Neural-network predictions for known or invented materials (not simulated directly):

ML-r2SCAN gives Al2Mg4PdZn (R-3m) a volume of 18 Å³/atom. ML-r2SCAN predicts that ordered Y2Hf0.5Ti3.5Ga3C3 (C2/c) has a volume of 16 Å³/atom. ML-r2SCAN predicts that Ba4Ir4O13 (F-43m) has a volume of 14 Å³/atom. ML-r2SCAN predicts that Yb4Al2Sb2S3 (R-3m) has a volume of 25 Å³/atom. ML-r2SCAN gives Rh3Si8Y3 (Immm) a volume of 17 Å³/atom. ML-r2SCAN gives NbFe7Cu16Sn7Se32S (P1) a volume of 23 Å³/atom. ML-r2SCAN predicts that AgCaFe3Nb (R3m) has a volume of 17 Å³/atom. ML-r2SCAN+rVV10 gives Au2CLaPt2 (I4/mmm) a volume of 18 Å³/atom. ML-r2SCAN predicts that O6RaSc2Zr (P63/mcm) has a volume of 15 Å³/atom. ML-r2SCAN+rVV10 gives LaCuTeS (P21/c) a volume of 24 Å³/atom. ML-r2SCAN gives As4Ge2Ir3Zn (P-4m2) a volume of 17 Å³/atom. ML-r2SCAN+U predicts that CrF7Na4 (P-4) has a volume of 13 Å³/atom.